Approximate values: calculated results with some random noise added.

This section concerns a PtTeS/ZrS2 van der Waals heterostructure, whose band offset CBM(top layer) − CBM(bottom layer) in approximate r2SCAN+rVV10 with HSE06 band edges is 0.6 eV.
In the case of P in place of As at the interface of In0.25Ga0.75As on GaAs(001) (1.56×10¹⁴ per cm²), the segregation energy E_seg from the In0.25Ga0.75As interior from approximate r²SCAN is -0.02 eV.
Q: What is the approximate HSE band offset CBM(InAs) − CBM(GaSb) for the interface of InAs on GaSb(001)? A: about -0.89 eV.
We consider Ru migration by the vacancy mechanism in Ni (Fm-3m, fcc, on Ni's site, paired with a vacancy of Ni), for which the approximate r²SCAN migration barrier for 3D diffusion is about 1.26 eV.
The approximate r2SCAN+rVV10 with HSE06 band edges result for the band offset CBM(film) − CBM(substrate) of a film of ScAlN2(110) (Pmc2_1) [wurtzite (10-10)] on SiO2(01-11) (P3_221) is -1.03 eV.
Our approximate HSE estimate of the (3-/2-) level's depth below the conduction band minimum for the aluminum–vacancy pair in Si-I (remark: at or just beyond a band edge in HSE06) is 0.30 eV.
For the Si1−xGex (x = 0.4375)–Si1−xGex (x = 0.125) heterointerface grown on Si(001), the approximate HSE06+SOC band offset CBM(second layer) − CBM(first layer) is -0.13 eV.
Applied to a HfS2/PbFI van der Waals heterostructure (remark: this method failed a lab check: barrier for holes), approximate r2SCAN+rVV10 with HSE06 band edges gives the band offset VBM(bottom layer) − VBM(top layer) as 0.7 eV.
Next is a film of CsHgF3(100) (Pm-3m) on In2O3(100) (Ia-3), where approximate r2SCAN+rVV10 with HSE06 band edges puts the band offset VBM(film) − VBM(substrate) at 0.39 eV.
Here the band offset CBM(film) − CBM(substrate) for P-62m SrP(10-10) on P21/c La2SiO5(10-1) is given by approximate r2SCAN+rVV10 with HSE06 band edges as -1.58 eV.
With approximate HSE, the binding energy E_b (energy released on pairing) for neutral pair from neutral constituents for a complex of a strontium atom occupying a hafnium lattice site and a lutetium atom occupying a hafnium lattice site in m-HfO2 (remark: the host may rearrange around Lu_Hf–Sr_Hf(0); the host may rearrange around Sr_Hf(0)) is 1.09 eV.
The approximate HSE result for the metastable (3-/2-) level's depth below the conduction band minimum of a complex of a gallium-site vacancy and a nitrogen atom occupying an oxygen lattice site in β-Ga2O3 (remark: N_O–v_Ga can rearrange into a lower defect) is 1.33 eV.
For a system consisting of a complex of a nitrogen self-interstitial and an aluminum atom occupying a gallium lattice site in wurtzite GaN, the approximate HSE (+/2+) level relative to the valence band maximum is about -0.3 eV.
In approximate HSE, the band offset VBM(Ge) − VBM(Si) associated with the Ge/Si(001) heterojunction is 0.8 eV.
